README: all listed values are machine-learned estimates of what the stated method would give and should not be cited as calculations or measurements. Some random noise has been added.

Evaluating the segregation energy (minimum dopant energy over interface sites minus its energy within the semiconductor) for an interface between Nb3Pt and Si(110) containing a single S interstitial (remark: an idealized interface) with ML-r2SCAN gives -2.2 eV.
Question: For the Pt interstitial at the buried interface of V2C-covered Si(001) (remark: an idealized interface), what is the segregation energy (final minus initial energy as the dopant leaves the semiconductor interior for the best interface site) in ML-r2SCAN? Answer: about -3.2 eV.
In the ML-r2SCAN description of Ge occupying one Si site located at the Si(001)/ZrVSi boundary (remark: an idealized interface), the segregation energy (minimum dopant energy over interface sites minus its energy within the semiconductor) is -0.25 eV.
ML-r2SCAN puts the interfacial segregation energy for N at an interstitial site located at the Si(110)/Ta5B6 boundary (remark: an idealized interface) at -1.5 eV.
The segregation energy (final minus initial energy as the dopant leaves the semiconductor interior for the best interface site) for C on a host lattice site at the interface that Si(001) forms with YGe (remark: an idealized interface), according to ML-r2SCAN, is -0.7 eV.
